# Machine-learning estimates for materials that may not exist (not first-principles results)

When Co2HfGe2 (I4/mmm, tetragonal) is calculated with ML-PBEsol with spin–orbit coupling, the intrinsic resistivity at 300 K is 23 μΩ-cm.
When AlNH3Br3 (R3m, rhombohedral) is calculated with ML-r²SCAN, the electron effective mass is 0.4 m_e.
When a film of BaSiN2 (010) on 4H SiC (11-20) is calculated with ML-r2SCAN+rVV10 with HSE06 band edges, the valence band discontinuity ΔEv (positive if higher in BaSiN2) is 1.1 eV.
When V3S2 (R32, rhombohedral) is calculated with ML-r²SCAN, the shear modulus μ is 83 GPa.